Values estimated by a neural network for known or invented materials:

1. R-3m KPrS2(10-14) on Pnma GeSe(100): ML-r²SCAN+rVV10 with HSE06 band edges (remark: 4f levels left out) VBO (film relative to the substrate) -1.33 eV